Crystal	Symmetry	Functional	Remark	Highest optical phonon frequency at Γ [cm⁻¹]
Ge8Te4S3O21	No. 14	ML-r²SCAN+D4	without LO-TO splitting	1092
Ti2TeO6	No. 5	ML-r²SCAN+rVV10	without LO-TO splitting	803
Cs6HCl2F7	R3c	ML-r²SCAN+rVV10	without LO-TO splitting	1358
SrY2Ge3O10	No. 2	ML-r2SCAN meta-GGA	without LO-TO splitting	866
Na8CuAgP4Au2	No. 12	ML-r2SCAN meta-GGA	without LO-TO splitting	361
BaSr3Al2Sn2P2	No. 11	ML-r²SCAN+rVV10	without LO-TO splitting	439
radium platinum thorium oxide (Ra2PtThO6)	No. 225	ML-r2SCAN meta-GGA	without LO-TO splitting	739
Ca2Cd9HgTe4S8	No. 143	ML-r²SCAN+rVV10	without LO-TO splitting	304
indium chromium telluride (In2CrTe6)	No. 15	ML-r²SCAN+rVV10	without LO-TO splitting	224
Rb3AlCr2F12	P2	ML-r²SCAN+U	without LO-TO splitting	685
NiSn(SbO4)2	No. 12	ML-r2SCAN meta-GGA	without LO-TO splitting	793
cobalt hafnium germanide (Co2HfGe)	No. 194	ML-r2SCAN meta-GGA	without LO-TO splitting	276
sodium chromium hafnium sulfide (NaCrHfS4)	No. 10	ML-r2SCAN meta-GGA	without LO-TO splitting	349
palladium uranium sulfide (PdU2S5)	No. 15	ML-r2SCAN meta-GGA	without LO-TO splitting	343
potassium tin oxide (K2Sn2O3)	No. 62	ML-r²SCAN+rVV10	without LO-TO splitting	680
Ba11Fe6O8(AsO4)8	No. 5	ML-r2SCAN meta-GGA	without LO-TO splitting	897